Calculated results with some random noise added

## 3C-SiC, B on C's site next to O on C's site
approximate HSE06 results
binding energy, neutral complex from neutral partners: 2.15 eV

## monoclinic ZrO2 (P21/c), Mg on Zr's site next to Mg on Zr's site
approximate HSE06 results
binding energy (positive if they attract) (Mg_Zr(-2) + Mg_Zr(0) → Mg_Zr–Mg_Zr(-2)): 1.05 eV

## Hf0.5Zr0.5O2 in hafnia's polar orthorhombic form, with Hf and Zr in alternate (001) planes, O interstitial next to O at an interstitial site
approximate HSE06 results
remark: the host may rearrange around O_i–O_i(+4); O_i–O_i(+4) may not be converged
E(+4/+2) − E_VBM: 1.7 eV

## CaF2 (Fm-3m), V_Ca-V_Ca pair
approximate HSE06 results
remark: the host may rearrange around v_Ca–v_Ca(-1); the host may rearrange around v_Ca–v_Ca(-2)
-1/-2 level, VBM-referenced: 1.56 eV

## monoclinic HfO2 (P21/c), Cu_i defect next to Lu on the Hf sublattice
approximate HSE06 results
binding energy associated with Lu_Hf(-1) + Cu_i(+3) → Lu_Hf–Cu_i(+2): 0.9 eV

## α-Al2O3, first-neighbour pair formed by Si occupying one Al site and C on the O sublattice
approximate HSE06 results
(-1/-3) level measured from the valence band maximum: 7.15 eV

## crystalline InGaZnO4, with Ga and Zn ordered in rows, Si substituting for Ga beside N in place of one O atom
approximate HSE06 results
binding energy (Fermi level at the conduction band's bottom): 0.29 eV

## wurtzite AlN (P63mc), complex of hafnium replacing an aluminum atom and yttrium replacing an aluminum atom
approximate HSE06 results
pair binding energy (Hf_Al(-1) + Y_Al(0) → Hf_Al–Y_Al(-1)): 0.92 eV

## alpha-GaN, C-on-Ga substitution next to one Li atom in place of a host Ga atom
approximate HSE06 results
+1/0 thermodynamic level (from VBM): 0.14 eV

## silicon, Au_Si-Sn_Si pair
approximate HSE06 results
association energy for Au_Si(-1) + Sn_Si(0) → Au_Si–Sn_Si(-1): 0.07 eV

## alpha-quartz SiO2 (P3221), N replacing an O atom beside Ga replacing a Si atom
approximate HSE06 results
remark: the host may rearrange around Ga_Si–N_O(+3); Ga_Si–N_O(+3) may not be converged
+3/+1 charge-state transition energy above the VBM: 0.89 eV

## bixbyite Y2O3, N on the O site next to a H atom at an interstitial site
approximate HSE06 results
binding energy associated with N_O(+3) + H_i(+1) → N_O–H_i(+4): -0.64 eV